Values estimated by a neural network for real and hypothetical materials

When the NaZnGe (001) surface in No. 129 is calculated with ML-GGA-PBEsol, the work function φ is 2.62 eV. When the W$_4$Al$_{17}$ (001) surface in No. 15 is calculated with ML-GGA-PBEsol, the work function φ is 4.30 eV. We ran ML-r²SCAN on the Y$_2$Ru$_3$Al (10$\bar{1}$1) surface in No. 166 and found that its work function φ is 2.89 eV. We ran ML-r²SCAN on the CoZn$_3$ (114) surface in No. 139 and found that its work function φ is 4.58 eV. When the Ca$_7$Bi$_3$O$_2$ (101) surface in No. 139 is calculated with ML-r2SCAN+rVV10, the work function φ is 2.83 eV. We ran ML-GGA-PBEsol on the YPd$_2$Ag (112) surface in No. 139 and found that its work function φ is 3.92 eV. We ran ML-r²SCAN on the CPt$_3$ (10$\bar{1}$2) surface in No. 194 and found that its work function φ is 5.46 eV. When the (151) surface of RuIn5 in Cmmm is calculated with ML-r²SCAN, the work function φ is 4.08 eV.